We used a machine-learned model to estimate what the named method would give for every value below; these are not calculations or measurements. Some random noise has been added.

Based on ML-estimated r2SCAN+rVV10, the interfacial work of separation (both surfaces relaxed, impurity retained by the one that binds it more strongly) for silver (111)/SrO-terminated strontium titanate (001) with 3/4 ML of F between film and substrate (remark: this method failed a lab check: a work of adhesion's change between two substrates) is estimated at 1.7 J/m2.
[ML-estimated r2SCAN+rVV10] The relaxed separation energy per unit area for a film of cobalt (0001) on tungsten trioxide (001) with 12.9 atoms of O per square nanometre at the interface (remark: this method failed a lab check: a work of adhesion's change between two substrates) is 0.5 J/m2.
Next is the niobium (110)/calcium fluoride (111) boundary decorated with 3.1 O atoms per square nanometre (remark: not checked against measurements), where ML-estimated r2SCAN meta-GGA puts the interfacial work of separation at about 0.56 J/m2.
The predicted relaxed work of separation (cost per unit area of detaching the film, with the impurity on the more favourable face) for an interface holding N at an areal density of 12.0 nm^-2 between titanium (0001) and niobium monoxide (110) (remark: not checked against measurements), using ML-estimated r2SCAN meta-GGA, is 2.72 J/m2.
In this work, the relaxed adhesion energy (work per area to split the interface, minimized over which surface keeps the impurity) for the niobium (110)/titanium nitride (110) stack with N at an areal density of 9.1 nm^-2 between the layers (remark: not checked against measurements) at the ML-estimated r2SCAN meta-GGA level is about 1.4 J/m2.
The relaxed work of adhesion for rhenium (0001) on Pb-terminated lead titanate (100) with 1.0e15 C atoms per square centimetre between them (remark: not checked against measurements), according to ML-estimated r2SCAN meta-GGA, is 0.4 J/m2.
